Al–Si–Hf–O–N glass (19.9 at.% Al, 13.5 at.% Si, 4.1 at.% Hf, 57.5 at.% O and 5 at.% N) was studied in ML-r2SCAN+rVV10 (remark: a learned potential made the glass), where its Young's modulus equals 125 GPa.
Within ML-r2SCAN+rVV10, ordered Mg0.5Cd0.5Te (C2/c, monoclinic) is found to have a mean electron effective mass of 0.272 electron masses.
Within ML-r2SCAN+rVV10, SiSeS glass (atomic ratio Si:Se:S = 39:38:23) (remark: a learned potential made the glass) is found to have a formation energy of -0.41 eV/atom.
Within ML-r2SCAN, Rh and Na on each other's sites in Na2ZnRh2O6 (C2/m) (charge: 0) is found to have an energy to exchange two nearby atoms of 2.19 eV.
Within ML-r2SCAN, La2CuInS5 (Pnma, orthorhombic) is found to have a hole mass of 1.88 m_e.
Ta4Te3Pd3S9 (C2/m, monoclinic) was studied in ML-r2SCAN+rVV10, where its plasma frequency equals 1.84 eV.
Within an ML model of a dielectric-dependent hybrid+SOC, the β-Ga1.5In0.5O3–β-Ga2O3 heterointerface, (010) orientation, at the in-plane lattice constant of β-Ga2O3 (remark: this method failed a lab check) is found to have a hole barrier from the first layer into the second of 0.05 eV.
Ba2MgAs3Ru2Rh2 (P4/mmm, tetragonal) was studied in ML-r2SCAN, where its bulk modulus equals 79 GPa.
Within ML-r2SCAN+rVV10 with HSE06 band edges, a substitutional La impurity at the Ca site in CaYCuTeSe2 (Cmcm, orthorhombic) (remark: further charges may be stable) is found to have a transition level above valence band (+1/0) of 1.37 eV.
The (10-12) surface of CsY3Sc2In5Cu10 (P3m1) was studied in ML-RPBE, where its adsorption energy of O by RPBE equals -2.02 eV.
amorphous In25Na24Se51 was studied in ML-r2SCAN+rVV10 (remark: a learned potential made the glass), where its density equals 4.78 g/cm³.
Within ML-HSE06, AsN2H (P212121, orthorhombic) is found to have an electronic permittivity of 4.03.
La3Eu6CuAg2Se2O (P-1) was studied in ML-r2SCAN+rVV10, where its shear modulus equals 20.7 GPa.
LaRh3 on top of c-BN(110) was studied in ML-r2SCAN with HSE06 band edges (remark: this method failed a lab check), where its electron barrier equals 2.31 eV.
the AgMg(110)–scheelite-structured HfGeO4(001) interface was studied in ML-r2SCAN+rVV10 (remark: this method failed a lab check), where its work of separation equals 1.23 J/m².
Within ML-r2SCAN+rVV10, Ga–La–O–N glass (23.7 at.% Ga, 19.4 at.% La, 41.6 at.% O and 15.4 at.% N) (remark: a learned potential made the glass) is found to have a Young's modulus of 89 GPa.
Zr5Pb3 on AlN(10-10) was studied in ML-r2SCAN, where its interface energy equals 1.74 J/m².
a (01-1)-oriented SnMoO3 surface (P-1, triclinic) was studied in ML-r2SCAN+rVV10, where its surface energy equals 0.58 J/m².
Within ML-r2SCAN+rVV10, Ag(111) on Nb2C(01−11) (anti-CdI2 structure) (remark: this method failed a lab check) is found to have a work of separation of 2.43 J/m².
Within ML-r2SCAN+U+rVV10, GdCrF6 (C2, monoclinic) is found to have an estimated band gap of 3.98 eV.
Mn9Te8S4 (Fd-3m, cubic) was studied in ML-r2SCAN, where its estimated band gap equals 0.00 eV.
bilayer NbOF2 was studied in ML-r2SCAN+rVV10 (remark: this method failed a lab check), where its work of separation equals 0.415 J/m².
Within ML-r2SCAN with hybrid band edges, an a-Hf0.7Ta0.3O2.15/Si gate stack (remark: a learned potential made the glass; this method failed a lab check) is found to have an electron barrier of 1.12 eV.
PtRh on amorphous HfO2 was studied in ML-r2SCAN (remark: a learned potential made the glass), where its unrelaxed work of separation equals 1.64 J/m².
Within ML-r2SCAN+rVV10, Zn11Sc2Se4 (P4mm) is found to have an estimated band gap of 0.00 eV.
Within ML-r2SCAN, Zr3Zn9Ga4Cu5Pt3 (Cmce, orthorhombic) is found to have a formation energy of -0.43 eV per atom.
Zn5In2S8 (I-4m2) (at 300 K) was studied in ML-r2SCAN, where its isotopically pure lattice thermal conductivity equals 9.9 W/(m K).
TiRh3 on top of ZnO(0001) was studied in ML-r2SCAN, where its interface energy equals -0.48 J/m².
Within ML-HSE06+SOC, the GaP0.6875As0.3125–In0.0625Ga0.9375As0.3125Sb0.6875 heterointerface, (001) orientation, at the in-plane lattice constant of GaSb (remark: this method failed a lab check) is found to have an electron barrier from the first layer into the second of 0.21 eV.
Pa(110) [I4/mmm]/Si(100) [Fd-3m], coincidence cell 4 was studied in ML-r2SCAN+rVV10 (remark: this method failed a lab check), where its work of separation equals 2.95 J/m².
Ta5CN4 (P-6m2, hexagonal) was studied in ML-r2SCAN, where its shear modulus equals 237 GPa.
Within ML-r2SCAN+rVV10, ZnInHgPS2 (P3m1, trigonal) is found to have an estimated band gap of 0.78 eV.